compound	space group	case	functional	remark	result
TiSnO3	P21/m	Nb on the Ti site (Nb_Ti)	ML-DFT-HSE06	further charges may be stable	transition level ε(−/0) measured from the VBM 2.78 eV
1L-MoS2 in contact with VN(100)	-	-	ML-r2SCAN+rVV10 with HSE06 band edges	this method failed a lab check	electron barrier height 0.22 eV
MoIr2Zn	P4/mmm	-	ML-DFT-r2SCAN	-	formation energy -0.33 eV/atom
TaZn2Pd8	C2/m	-	ML-DFT-r2SCAN	-	predicted Eg 0.00 eV
Pt2Ir3O10	C2/m	(4 0 1) surface	ML-DFT-r2SCAN	-	valence band maximum below the vacuum level 6.01 eV
Co13Pt3	Pnma	-	ML-DFT-r2SCAN	-	bulk resistivity at room temperature 8.0 uOhm cm
YRh5/β-Ga2O3(100) contact	-	-	ML-r2SCAN with HSE06 band edges	this method failed a lab check	electron barrier height 0.33 eV
Fe4Cu2Ni8AgAs	C2/m	-	ML-DFT-r2SCAN	-	plasma energy ħω_p 4.70 eV
Ga2GeTe	I-42d	(1 1 0) surface	an ML model of the study of adsorption in HSE06+D4 (starting from r2SCAN's structures)	-	ΔE_ads of H (HSE06-D4) 0.11 eV
Ca2MgS3	Immm	-	ML-r2SCAN+U+rVV10	without LO-TO splitting	highest Γ-point phonon frequency 296 1/cm
C10H16Cl6	C2/c	-	ML-DFT-HSE06	-	predicted Eg 6.03 eV
MgAl2SiP4	I-4	S on the P site (S_P), in the growth regime where the defect forms most readily	ML-r2SCAN with HSE06 band edges	further charges may be stable	formation energy with the Fermi level at midgap 0.48 eV
NaCaH3	P42/n	-	ML-r2SCAN and r2SCAN+rVV10	-	total (electronic + ionic) dielectric constant 8.6
Mn5Cd24GeTe30	C2	-	ML-HSEsol	-	predicted Eg 1.19 eV
ZrTe3/Si(001) contact	-	-	ML-r2SCAN with HSE06 band edges	this method failed a lab check	electron barrier height 0.33 eV
SrSc2TiS6	Pnma	-	ML-DFT-r2SCAN	-	formation energy -2.03 eV/atom
P63/mmc ScAl3C3(10-10) on P63/mmc MoSe2(0001), fit 2	-	-	ML-r2SCAN+rVV10 with HSE06 band edges	-	valence band offset of ScAl3C3 with respect to MoSe2 0.97 eV
CaHgZn2O4	I-42m	-	ML-DFT-r2SCAN	without LO-TO splitting	highest Γ-point phonon frequency 534 1/cm
interface of GaAs with GaP, strained to Ge (110)	-	-	ML-HSE06 + SOC	this method failed a lab check	valence band offset of GaAs with respect to GaP 0.33 eV
SrPd5Bi2	Immm	(1 0 0) surface	ML-DFT-r2SCAN	-	E_vac − EF 3.98 eV
CrHfF6	I4/mmm	-	ML-DFT-HSE06	-	electronic contribution to the dielectric constant 1.98
LaCuS2	P21/c	P on the S site (P_S)	an ML model of the study of a defect (r2SCAN+rVV10, against HSE06's band edges)	further charges may be stable	E_form (mid-gap Fermi level, growth conditions favoring the defect) 0.96 eV
BaHfN2(001) (P4/nmm)/BaCeO3(010) (Pnma) interface	-	-	ML-r2SCAN+rVV10 with HSE06 band edges	-	valence band offset of BaHfN2 with respect to BaCeO3 1.65 eV
amorphous Ge14As26Se60	-	-	ML-r2SCAN+rVV10	a learned potential made the glass	mass density 4.28 g/cm³
Ruddlesden–Popper Sr3Fe2O5F2	-	-	ML-DFT-r2SCAN	-	total (electronic + ionic) dielectric constant 22.3
Sc2Mn3Os	P63/mmc	(10-12) surface	ML-DFT-r2SCAN	-	E_vac − EF 3.40 eV
interface of β-Al1.5Ga0.5O3 with β-Al0.75Ga1.25O3, strained to β-Al1.25In0.25Ga0.5O3 (−201)	-	-	an ML model of a dielectric-dependent hybrid + SOC	this method failed a lab check	valence band offset of β-Al1.5Ga0.5O3 with respect to β-Al0.75Ga1.25O3 -0.26 eV
Hf4Ta2Sn3C3	C2/c	-	ML-DFT-r2SCAN	-	plasma energy ħω_p 4.53 eV
MgZn8Cd3Te2Se10	C222	-	ML-r2SCAN+rVV10	-	modulus of elasticity in shear 22.3 GPa
CoSc2O4	P21/m	-	ML-r2SCAN+U	-	formation energy -3.09 eV/atom
film of ZrH2(101) (I4/mmm) on Xe(100) (Fm-3m)	-	-	ML-r2SCAN+rVV10	this method failed a lab check	work of interfacial separation 0.15 J/m²
LaPu3Tl12SnSe15	P-3m1	-	ML-r2SCAN+rVV10	-	mh 0.89 m_e